Surrogate-model predictions

surrogate r2SCAN+rVV10 run on Na₂Te(110) on a HfSiO₄(101) substrate finished: work per unit area to separate the interface into two free surfaces = 1.1 J/m^2
surrogate r2SCAN+rVV10 run on PdHg(111) on a MgCu₂(100) substrate finished: work per unit area to separate the interface into two free surfaces = 2.83 J/m^2